Predictions of a model fitted to DFT for possibly hypothetical materials (not first-principles results).

Q: What does ML-r2SCAN+rVV10 give for the TaSi2(10−11)/Ru(0001) interface (remark: this method failed a lab check)?
A: The separation work is 4.55 J/m2.

Q: What does ML-r2SCAN+rVV10 give for the Ta3N5(011)/Ni(001) interface (remark: this method failed a lab check)?
A: The separation work is 2.35 J/m2.

Task: estimate the ML-r2SCAN+rVV10 result for Cu3Au(111) on BeO(10−10) (wurtzite structure) (remark: this method failed a lab check).
Answer: separation work 0.65 J/m2

Q: What does ML-r2SCAN+rVV10 give for Pd(001) on HfO2(101) (tetragonal zirconia structure) (remark: this method failed a lab check)?
A: The separation work is 1.35 J/m2.

Task: estimate the ML-r2SCAN+rVV10 result for Sn(100) on PdCoO2(01−12) (delafossite structure) (remark: this method failed a lab check).
Answer: separation work 1.43 J/m2

Q: What does ML-r2SCAN+rVV10 give for the TiAl-terminated Ti3AlC(001)/Ag(111) interface (remark: this method failed a lab check)?
A: The separation work is 2.33 J/m2.

Q: What does ML-r2SCAN+rVV10 give for the YPO4(100)/Pt3Sn(111) interface (remark: this method failed a lab check)?
A: The separation work is 0.74 J/m2.

Task: estimate the ML-r2SCAN+rVV10 result for the C54-type TiSi2(001)/Sb(0001) interface (remark: this method failed a lab check).
Answer: separation work 0.96 J/m2

Task: estimate the ML-r2SCAN+rVV10 result for the MoB2(10−14)/Pd(001) interface (remark: this method failed a lab check).
Answer: separation work 4.07 J/m2

Q: What does ML-r2SCAN+rVV10 give for the LaB6(111)/W(110) interface (remark: this method failed a lab check)?
A: The separation work is 3.27 J/m2.

Task: estimate the ML-r2SCAN+rVV10 result for the Ta2C(0001)/CuZn(110) interface (remark: this method failed a lab check).
Answer: separation work 4.19 J/m2

Task: estimate the ML-r2SCAN+rVV10 result for the Al-terminated Ta2AlC(0001)/CuPd(110) interface (remark: this method failed a lab check).
Answer: separation work 4.13 J/m2